# Approximate values from a learned model for real and hypothetical materials

According to ML-r2SCAN+rVV10, the AcAgP<sub>2</sub>Se<sub>6</sub> homobilayer (remark: this method failed a lab check) has a reversible work of separation per unit interface area of 0.264 J m-2.